Approximate values from a learned model for materials that may not exist (not calculations).

ML-r2SCAN gives GdNa5Se4O16 (I41/a) (evaluated at temperature T = 300 K) an isotopically pure κph of 1.03 W m⁻¹ K⁻¹. ML-r²SCAN+U predicts that Cu2BiO3 (P21/m) (evaluated at temperature T = 300 K) has an isotopically pure κph of 4.8 W m⁻¹ K⁻¹. ML-r²SCAN+rVV10 gives BeIn2SiP4 (I-4) (temperature: 300) a directionally averaged lattice thermal conductivity κl at 300 K for a monoisotopic composition (Peierls–Boltzmann equation, r2SCAN) of 30.1 W m⁻¹ K⁻¹. ML-r²SCAN+rVV10 predicts that ZnMgGe2As4 (I-4) (evaluated at temperature T = 300 K) has an isotopically pure κph of 15.0 W m⁻¹ K⁻¹. ML-r²SCAN+rVV10 gives MgSe2 (Pna21) a directionally averaged lattice thermal conductivity κl at 300 K for a monoisotopic composition (Peierls–Boltzmann equation, r2SCAN) of 4.6 W m⁻¹ K⁻¹. ML-r2SCAN predicts that Ti2ZnCaN4 (P4mm) (evaluated at temperature T = 300 K) has an isotopically pure κph of 7.3 W m⁻¹ K⁻¹. ML-r²SCAN+rVV10 predicts that K4Ca3CeCl14 (P4/mcc) (at 300 K) has an isotopically pure κph of 0.66 W m⁻¹ K⁻¹. ML-r²SCAN+U predicts that RhSbO4 (Cmmm) (evaluated at temperature T = 300 K) has an isotopically pure κph of 51 W m⁻¹ K⁻¹. ML-r2SCAN gives TmWO4Cl (P-1) (at 300 K) an isotopically pure κph of 2.26 W m⁻¹ K⁻¹. ML-r²SCAN+rVV10 gives IrIn2OCl5 (Cmcm) (evaluated at temperature T = 300 K) an isotopically pure κph of 1.47 W m⁻¹ K⁻¹. ML-r2SCAN gives Hf2Gd2O7 (P21/c) (evaluated at temperature T = 300 K) an isotopically pure κph of 3.07 W m⁻¹ K⁻¹. ML-r2SCAN predicts that WScN3 (Pm) (evaluated at temperature T = 300 K) has an isotopically pure κph of 15.5 W m⁻¹ K⁻¹.